| Crystal | Space group | Case | Theory | Remark | Donor level (+/0) above Ev [eV] |
|---|---|---|---|---|---|
| Mg3Te2Se | Cc | F on Te's site | ML-r2SCAN+rVV10 with HSE06 band edges | further charges may be stable | 2.4 |